ML-r2SCAN predicts that B2CaO6Sr2 (C2/m) has an average LTC at 300 K excluding isotope scattering, from r2SCAN Boltzmann transport calculations of 2.92 W/m·K.
ML-HSE06 + SOC gives an InxAl1−xAs (x = 0.75)/InxGa1−xSb (x = 0.75) heterostructure, coherently strained to (001)-oriented InAs0.6875Sb0.3125 (remark: this method failed a lab check) a conduction band offset (In0.75Ga0.25Sb relative to In0.75Al0.25As) of 0.41 eV.